{"formula": "Zn3BeSe4", "sg": "I-42m", "case": "Be vacancy", "xc": "ML-r2SCAN+rVV10 with HSE06 band edges", "remark": "further charges may be stable", "transition level below conduction band (0/-1) [eV]": 2.46}
{"formula": "InSn2Bi", "sg": "P4/mmm", "xc": "ML-r2SCAN+rVV10", "universal anisotropy index": 6.5}
{"formula": "Ni4Ga3Al", "sg": "P4/mmm", "xc": "ML-r2SCAN", "lowest plasmon [eV]": 17.5}
{"formula": "BaZnO2(01-12) (P3121)/SnO2(100) (P42/mnm) interface", "xc": "ML-r2SCAN+rVV10 with HSE06 band edges", "conduction offset (film less substrate) [eV]": 2.29}
{"formula": "Tl2YPuO6", "sg": "Fm-3m", "xc": "ML-r2SCAN shifted to the HSE06 gap", "predicted onset above band gap [eV]": 0.125}
{"formula": "Sr3U2N6", "sg": "I4/mmm", "xc": "ML-r2SCAN", "density [g/cm³]": 7.16}
{"formula": "Sc2Ir3GaGe4", "sg": "P-4m2", "xc": "ML-r2SCAN", "interband ε2 (1.5 eV)": 20.2}
{"formula": "Hf2ZrPdCu2Ta3", "sg": "Amm2", "xc": "ML-r2SCAN", "formation energy with spin-orbit coupling [eV/atom]": -0.15}